| Compound | Space group | System | Theory | Remark | Result |
|---|---|---|---|---|---|
| NiScEr | Pnma, #62 | neutral vacancy on the Sc sublattice, Sc-rich regime | ML-r²SCAN | - | formation energy 2.11 eV |
| germanium-arsenic-tellurium glass (18 at.% Ge, 43 at.% As and 39 at.% Te) | - | - | ML-r2SCAN+rVV10 | a learned potential made the glass | formation energy 0.09 eV/atom |
| non-crystalline nickel-tungsten-boron (74 at.% Ni, 11 at.% W and 15 at.% B) | - | - | ML-r²SCAN | a learned potential made the glass | density 10.42 g/cm³ |
| Ta2VSe4S2 | R3m | - | ML-r2SCAN+rVV10 | - | formation energy -0.99 eV/atom |
| Zn15Sn2K2 | R-3m, #166 | - | ML-r²SCAN | - | formation energy -0.03 eV/atom |
| MnZnSi2O6 | P2_1/c, #14 | - | ML-r2SCAN+U | - | formation energy -2.64 eV/atom |
| TiGa4O8 | C2/m, #12 | Sb dopant on an O site | ML-r2SCAN with HSE06 band edges | further charges may be stable | transition level above valence band (+1/0) 3.15 eV |
| Zr3Nb3Cu7Pb2 | Cmm2 | - | ML-r²SCAN | - | bulk modulus 133 GPa |
| Cu(111) on Si2N2O(010) (sinoite structure) | - | - | ML-r2SCAN+rVV10 | this method failed a lab check | work of separation 1.77 J/m² |
| monolayer PtSe2 on Ru(11-20) | - | - | ML-r2SCAN+rVV10 | - | unrelaxed work of separation 3.88 J/m² |
| La-Si-Ge-O glass (cation ratio La:Si:Ge = 57:30:13) | - | - | ML-r2SCAN with HSE06's shift | a learned potential made the glass; this method failed a lab check | estimated Tauc gap 5.78 eV |
| Cs2Y3Si2P3Ru5 | Cmcm, #63 | - | ML-r²SCAN | - | estimated band gap 0.00 eV |
| B6F | R-3m, #166 | - | ML-GGA-PBEsol | - | shear modulus 143 GPa |
| ZnRh2W | P4/mmm, #123 | - | ML-r²SCAN | - | mean linear thermal expansion at 300 K 8.9 ppm/K |
| MoIr/GaP(110) interface | - | - | ML-r²SCAN | - | interface energy 1.09 J/m² |
| Rh(Tl) alloy at 750 K | - | - | ML-r²SCAN | - | free energy of segregation to grain boundaries -0.79 eV |
| AlBiO3 | Pcca, #54 | (111) slab | ML-r²SCAN | - | ionization potential 6.15 eV |
| Cu3Au(111)/brookite-type TiO2(110) interface | - | - | ML-r2SCAN+rVV10 with HSE06 band edges | - | electron barrier 0.43 eV |
| Ca2InRbSe4 | Cmcm, #63 | - | ML-r2SCAN+rVV10 | - | electron effective mass 0.33 m_e |
| Pb2TlO2N | P2_1/m, #11 | - | ML-HSE | - | estimated band gap 1.95 eV |
| junction between β-Al1.25In0.25Ga0.5O3 and β-(Al0.75In0.25)2O3, (−201) orientation, at the in-plane lattice constant of β-Al0.25In0.5Ga1.25O3 | - | - | an ML model of a dielectric-dependent hybrid + spin-orbit coupling | this method failed a lab check | electron barrier from the first layer into the second 0.32 eV |
| junction between InGaAs (In content 87.5%) and Al0.5Ga0.5As0.25Sb0.75, (001) orientation, at the in-plane lattice constant of AlSb | - | - | ML-HSE06 + spin-orbit coupling | this method failed a lab check | hole barrier from the first layer into the second -0.24 eV |
| MgTa on amorphous ZrO2 | - | - | ML-r²SCAN | a learned potential made the glass; this method failed a lab check | effective work function 3.53 eV |
| ScInBaSe3 | Cmcm, #63 | Ba antisite on the In site, optimal growth conditions for forming the defect | ML-r2SCAN with HSE06 band edges | further charges may be stable | formation energy with Fermi level in mid gap 1.16 eV |